Calculated results with some random noise added

| Formula | Space group | Case | Method | Remark | Result |
|---|---|---|---|---|---|
| diamond cubic Si | - | Zn on the Si site beside substitutional P on the Si sublattice | approximate HSE06 | - | binding energy with pair and constituents neutral 1.85 eV |
| β-Si3N4 | P63/m | first-neighbour pair formed by a single Hf atom replacing Si and the V_Si defect | approximate HSE06 | Hf_Si–v_Si(-4) may not be converged; Hf_Si–v_Si can rearrange into a lower defect; v_Si(-4) may not be converged; v_Si can rearrange into a lower defect | charge-conserving binding energy for Hf_Si(0) + v_Si(-4) → Hf_Si–v_Si(-4) 2.54 eV |